Neural-network predictions for real and hypothetical materials:

ML-DFT-HSE06 run on Al2Mg2Tb4S11 (P-31m) (remark: 4f levels left out) finished: estimated VBM–CBM gap = 2.62 eV
ML-DFT-HSE06 run on VSb6AsO4 (P4_2/mcm) finished: estimated VBM–CBM gap = 0.00 eV
ML-DFT-HSE06 run on MnTl2Sn3Te3PbSe4 (P-1) finished: estimated VBM–CBM gap = 0.58 eV
ML-DFT-HSE06 run on Co6Si2SnGe (P-3m1) finished: estimated VBM–CBM gap = 0.00 eV
ML-DD-r²SCANH with spin-orbit coupling run on InZnSc3Mg3Cs4Se12 (Cmcm) finished: estimated VBM–CBM gap = 3.04 eV
ML-DFT-HSE06 run on FrSiS3 (Cc) finished: estimated VBM–CBM gap = 3.48 eV
ML-DFT-HSE06 run on ordered Sc0.25Al0.75N (Cm) finished: estimated VBM–CBM gap = 5.07 eV
ML-DFT-HSE06 run on HgCaNaRbBr6 (P-1) finished: estimated VBM–CBM gap = 3.46 eV
ML-DFT-HSE06 run on AuSn2TlNa3 (F-43m) finished: estimated VBM–CBM gap = 0.00 eV
ML-DFT-HSE06 run on GePtZr3 (P-1) finished: estimated VBM–CBM gap = 0.00 eV
ML-DFT-HSE06 run on VAlBO4 (Imma) finished: estimated VBM–CBM gap = 3.51 eV
ML-DFT-HSE06 run on Au4Pd7Ni (P-3m1) finished: estimated VBM–CBM gap = 0.00 eV
ML-DD-r²SCANH with spin-orbit coupling run on RbNaZrS3 (C2/c) finished: estimated VBM–CBM gap = 3.77 eV
ML-DFT-HSE06 run on Sn8FeCd7Cu16Se24S8 (P1) finished: estimated VBM–CBM gap = 0.83 eV
ML-DFT-HSE06 run on U3Pu3Na2K4N12 (C2) finished: estimated VBM–CBM gap = 1.70 eV
ML-DFT-HSE06 run on Zr11VO24 (P1) finished: estimated VBM–CBM gap = 3.21 eV